Predictions of a model fitted to DFT for known or invented materials (not calculations)

compound  symmetry  theory  highest piezoelectric d constant for shear deformation [pC/N]
ScY15O24  C2  ML-r2SCAN and HSE06  0.32